Crystal & Space group & Theory & Unscreened plasma energy of free electrons [eV] \\
\hline
LaNa$_{4}$Zn$_{8}$ & I4/mmm & ML-r²SCAN & 3.98 \\